A fitted model's guesses (not first-principles results)

With ML-r2SCAN, without spin-orbit coupling, over all directions, we obtain for Ba2OBr2 (Ibam) an electron effective mass m* of 0.5 m_e.

With ML-r2SCAN+rVV10, we obtain for Al2SbP (P-4m2) an electron effective mass m* of 0.28 m_e.